Estimates for ideal, clean interfaces

Within ML-r²SCAN+rVV10, tetragonal HfH₂(101) on a rhombohedral NiS(112̄0) substrate is found to have an ideal work of separation of 2.3 J m⁻².
tetragonal WSi₂(110) on an α-V₃S(110) substrate was studied in ML-r²SCAN+rVV10, where its ideal work of separation equals 3.83 J m⁻².